ML-DFT-r2SCAN predicts that Pd3AgTe in P21/m has a plasma frequency of 3.85 eV.
ML-DFT-r2SCAN predicts that crystalline V3CoC4 on amorphous ZrO2 (remark: a learned potential made the glass; this method failed a lab check) has an effective work function of 4.40 eV.
ML-r2SCAN+rVV10 predicts that C15H11Br2MnN3 in C2/c, #15 has a predicted band gap of 1.58 eV.
ML-DFT-r2SCAN gives a-Si–Sc–Al–Mg–O–N (25.6 at.% Si, 5 at.% Sc, 5 at.% Al, 2.7 at.% Mg, 47.5 at.% O and 14.2 at.% N) (remark: a learned potential made the glass) a predicted gap with tail states of 3.35 eV.